# Surrogate-model predictions for materials that may not exist

Compound, Symmetry, Case, Method, Remark, Result
P4/nmm BaHBr(001) on Pnma As2S3(100), -, -, ML-r²SCAN+rVV10, this method failed a lab check, interface separation energy 0.20 J m-2
non-crystalline aluminum lanthanum strontium oxide (Al₀.₆₉La₀.₂₄Sr₀.₀₇O₁.₄₆₅), -, -, ML-r²SCAN+rVV10, a learned potential made the glass, E_form -3.38 eV atom⁻¹
amorphous As78P22 oxide, -, -, ML-r²SCAN+rVV10, a learned potential made the glass, E_form -1.64 eV atom⁻¹
"crystalline SiN/a-Al₂O₃ stack, interfacial oxygen 4.5 nm⁻²", -, -, ML-DFT-r2SCAN, a learned potential made the glass, work of separation with slabs frozen at the interface geometry 3.70 J m-2
tetragonal BaSrInO₃Cl, P4/nmm, -, ML-r²SCAN+rVV10, -, electron band mass 0.39 m0
triclinic SbBr₂H, P1̄, -, ML-DFT-HSE06, -, estimated bandgap energy 3.28 eV
orthorhombic Ti₂ReSeS, Pmma, -, ML-r²SCAN+D4, -, estimated bandgap energy 0.00 eV
Re (0001)/tetragonal zirconia-type HfO₂ (001) interface, -, -, ML-r²SCAN+rVV10 with HSE06 band edges, -, electron Schottky barrier 2.01 eV
cubic Fe₆Au₂B, Fm3̄m, (311) slab, ML-DFT-r2SCAN, -, work function Φ 4.47 eV
tetragonal AgZn₂InSe₄, I4̄, (100) slab, ML-DFT-r2SCAN, -, surface formation energy 0.58 J m-2
Y2O2(CO3), Cmcm, (110) surface, ML-DFT-r2SCAN, -, surface formation energy 0.77 J m-2
tetragonal cesium monosilicide, I4̄2m, Ni interstitial, "an ML model of the study of a defect (r²SCAN, against HSE06's band edges)", further charges may be stable, "energy of formation of the defect with the Fermi energy at the gap centre, in the growth limit that favours it 1.80 eV"